Values estimated by a neural network for possibly hypothetical materials.

the MoSi-terminated pentamolybdenum trisilicide (110) (W5Si3 structure)/CuZn(110) interface was studied in ML-r²SCAN+rVV10 (remark: this method failed a lab check), where its work of separation equals 3.38 J/m².
Within ML-DFT-r2SCAN, glassy Si0.83Sc0.17Ox (remark: a learned potential made the glass) is found to have a formation energy of -3.02 eV/atom.